Machine-learning estimates, not calculations

silicon, P on a lattice site adjacent to vanadium at an interstitial site / ML-DFT-HSE06 (remark: shallow levels aren't counted) / trap level E_t − E_v (2+/+) 0.49 eV
Al2O3 in C2/m, vacancy-mediated rhenium diffusion, θ-phase, on Al's site, paired with a vacancy of Al, charge -2 / ML-HSE06 / migration barrier 2.94 eV
4H-SiC, N substituting Si and migrating via a Si vacancy [+2] / ML-estimated HSE06 / activation energy for migration 7.3 eV
monoclinic HfO2 in P21/c, Be_Hf-Cu_i complex / estimated HSE06 (remark: shallow levels aren't counted) / ε(0/-1) above the valence band maximum 3.13 eV
monoclinic ZrO2, nearest-neighbour configuration of the Al_Zr substitutional defect and a single P atom replacing O / ML-HSE06 / binding energy when E_F lies at the host's own trapped hole's level 2.32 eV
α-quartz SiO2, C_O-Cr_i pair / ML-predicted HSE06 / binding energy for all-neutral constituents 3.69 eV